According to ML-DFT (r2SCAN), amorphous silicon magnesium oxide (Mg/(Si+Mg) = 0.16) (remark: a learned potential made the glass) has an estimated gap with tail states of 4.64 eV.

At the ML-hybrid DFT (HSE06) level, a-Ga–Si–Se (9 at.% Ga, 22 at.% Si and 69 at.% Se) (remark: a learned potential made the glass) shows an estimated gap without tail states of 2.60 eV.

At the ML-DFT (r2SCAN) level, amorphous Al62Sr25Si13 oxide (remark: a learned potential made the glass) shows an estimated gap with tail states of 4.08 eV.

At the ML-r2SCAN+D3 level, a-Ge–Si–As–Se (16 at.% Ge, 58 at.% Si, 15 at.% As and 11 at.% Se) (remark: a learned potential made the glass) shows an estimated gap without tail states of 1.58 eV.